Q: What does ML-r2SCAN+rVV10 give for a cubic InTe(100)/hexagonal MoTe2(0001) stack?
A: The closest atomic contact across the interface is 3.66 Å.

Q: What does ML-r2SCAN+rVV10 give for P-6m2 WN(0001) on P42/mnm ZnSb2O6(100)?
A: The closest atomic contact across the interface is 1.89 Å.

Q: What does ML-r2SCAN+rVV10 give for a cubic BaO(100)/trigonal CaZn2P2(0001) stack, coincidence cell 2?
A: The closest atomic contact across the interface is 1.99 Å.

Task: estimate the ML-r2SCAN+rVV10 result for a tetragonal IrO2(110)/W(110) [Im-3m] stack.
Answer: closest atomic contact across the interface 1.95 Å

Task: estimate the ML-r2SCAN+rVV10 result for a rhombohedral BaB2O4(11-20)/orthorhombic BiVO4(010) stack.
Answer: closest atomic contact across the interface 2.24 Å

Q: What does ML-r2SCAN+rVV10 give for a cubic Co(111)/rhombohedral CsICl2(12-32) stack?
A: The closest atomic contact across the interface is 2.27 Å.

Task: estimate the ML-r2SCAN+rVV10 result for P63/mmc Ru(0001) on Cmce BaB2Se6(001).
Answer: closest atomic contact across the interface 2.41 Å

Task: estimate the ML-r2SCAN+rVV10 result for a cubic Li(100)/cubic Au(111) stack.
Answer: closest atomic contact across the interface 2.52 Å

Task: estimate the ML-r2SCAN+rVV10 result for a tetragonal InGaAs2(112) [zincblende (110)]/tetragonal ZnSiAs2(110) stack.
Answer: closest atomic contact across the interface 2.35 Å

Q: What does ML-r2SCAN+rVV10 give for an orthorhombic Ru2Si(010)/rhombohedral InGaZnO4(11-20) stack?
A: The closest atomic contact across the interface is 1.71 Å.

Task: estimate the ML-r2SCAN+rVV10 result for a tetragonal Mn2Au(001)/hexagonal CaIn2P2(0001) stack.
Answer: closest atomic contact across the interface 2.67 Å

Q: What does ML-r2SCAN+rVV10 give for a cubic PrH2(111)/cubic K(111) stack?
A: The closest atomic contact across the interface is 2.62 Å.

Q: What does ML-r2SCAN+rVV10 give for P-62m TaN(11-20) on I-42d CdSiAs2(101)?
A: The closest atomic contact across the interface is 2.09 Å.

Task: estimate the ML-r2SCAN+rVV10 result for a cubic SiC2N4(111)/tetragonal Ba2ZnN2(001) stack.
Answer: closest atomic contact across the interface 1.76 Å

Q: What does ML-r2SCAN+rVV10 give for Pnna BiTaO4(010) on P63/mmc Hf(0001)?
A: The closest atomic contact across the interface is 2.05 Å.

Task: estimate the ML-r2SCAN+rVV10 result for a tetragonal VNi3(001)/trigonal AgScSe2(10-12) stack.
Answer: closest atomic contact across the interface 2.36 Å

Q: What does ML-r2SCAN+rVV10 give for a tetragonal V8N(100)/tetragonal Si3Ge(112) [diamond structure (110)] stack?
A: The closest atomic contact across the interface is 2.33 Å.

Q: What does ML-r2SCAN+rVV10 give for a cubic Cu2O(110)/monoclinic In2Ge2O7(110) stack?
A: The closest atomic contact across the interface is 1.86 Å.

Q: What does ML-r2SCAN+rVV10 give for a monoclinic Sr2Ru3O10(100)/hexagonal Ti2AlN(10-10) stack?
A: The closest atomic contact across the interface is 1.75 Å.

Task: estimate the ML-r2SCAN+rVV10 result for a tetragonal Pt2Si(101)/tetragonal WO3(001) stack.
Answer: closest atomic contact across the interface 2.05 Å

Q: What does ML-r2SCAN+rVV10 give for an orthorhombic NiB(010)/cubic ZrC(100) stack?
A: The closest atomic contact across the interface is 1.89 Å.

Task: estimate the ML-r2SCAN+rVV10 result for an orthorhombic Hf3AlN(001)/tetragonal AlGaAs2(100) [zincblende (110)] stack.
Answer: closest atomic contact across the interface 2.55 Å

Task: estimate the ML-r2SCAN+rVV10 result for R32 Ni3Se2(01-12) on Fm-3m Au(100), fit 2.
Answer: closest atomic contact across the interface 2.51 Å

Q: What does ML-r2SCAN+rVV10 give for an orthorhombic PbBr2(100)/cubic BaNbO3(110) stack?
A: The closest atomic contact across the interface is 2.55 Å.

Task: estimate the ML-r2SCAN+rVV10 result for a trigonal NiTe2(0001)/orthorhombic ScGe2(010) stack, coincidence cell 3.
Answer: closest atomic contact across the interface 2.84 Å

Task: estimate the ML-r2SCAN+rVV10 result for a hexagonal CrSb(10-10)/cubic CuS2(100) stack.
Answer: closest atomic contact across the interface 2.36 Å

Q: What does ML-r2SCAN+rVV10 give for an orthorhombic Cr3C(011)/tetragonal Fe2B(001) stack?
A: The closest atomic contact across the interface is 1.99 Å.

Q: What does ML-r2SCAN+rVV10 give for a hexagonal LaGa2(0001)/cubic Mo3Ge(110) stack?
A: The closest atomic contact across the interface is 2.68 Å.

Task: estimate the ML-r2SCAN+rVV10 result for Fd-3m YRh2(110) on P63/mmc InSe(0001).
Answer: closest atomic contact across the interface 2.37 Å

Task: estimate the ML-r2SCAN+rVV10 result for a rhombohedral SrCN2(01-12)/hexagonal Zr5Si3(10-10) stack.
Answer: closest atomic contact across the interface 2.27 Å

Task: estimate the ML-r2SCAN+rVV10 result for a SiO2(101) [P4_12_12]/orthorhombic GdAlO3(001) stack.
Answer: closest atomic contact across the interface 1.63 Å

Task: estimate the ML-r2SCAN+rVV10 result for a tetragonal Si3Ge(112) [diamond structure (110)]/tetragonal RuO2(101) stack.
Answer: closest atomic contact across the interface 1.66 Å